crystal & space group & functional & phonon-limited resistivity at 300 K [μΩ cm] \\
\hline
Tb2Dy2ScTe6 & P4/nmm & ML-r2SCAN & 45.2 \\